Machine-learning estimates, not calculations

ML-r2SCAN+rVV10 run on CaTi2O4 (001) deposited on YH2 (110) finished: W_sep = 1.6 J m⁻²
ML-r2SCAN+rVV10 run on Mg2SiO4 (100) deposited on ZrSiO4 (110) finished: W_sep = 0.82 J m⁻²
ML-r2SCAN+rVV10 run on Mo5Si3 (101) deposited on Zn2PN3 (100) (remark: this method failed a lab check: work of separation) finished: W_sep = 2.32 J m⁻²
ML-r2SCAN+rVV10 run on LaPt2 (111) deposited on AlN (11-20) (remark: this method failed a lab check: work of separation) finished: W_sep = 2.11 J m⁻²
ML-r2SCAN+rVV10 run on interface between V (110) and HfSi2 (101) (remark: this method has passed no lab check, and failed one on pairs that react) finished: W_sep = 3.94 J m⁻²
ML-r2SCAN+rVV10 run on NiAs (10-10) deposited on Li (100) finished: W_sep = 2.31 J m⁻²
ML-r2SCAN+rVV10 run on Pm-3m ScRh3(111) on P63/mmc Ti2GaC(0001) finished: W_sep = 5.02 J m⁻²
ML-r2SCAN+rVV10 run on CoSi2 (111) deposited on Al (111) finished: W_sep = 2.16 J m⁻²
ML-r2SCAN+rVV10 run on Nb (110) deposited on TiSi2 (010) (Cmcm) finished: W_sep = 4.49 J m⁻²
ML-r2SCAN+rVV10 run on AgScO2 (01-12) deposited on MgCN2 (01-12) finished: W_sep = 0.95 J m⁻²
ML-r2SCAN+rVV10 run on Ti3O (0001) deposited on Ni3N (0001) finished: W_sep = 6.24 J m⁻²
ML-r2SCAN+rVV10 run on tetragonal ZrO2 (001) deposited on NaHF2 (01-12) finished: W_sep = 0.64 J m⁻²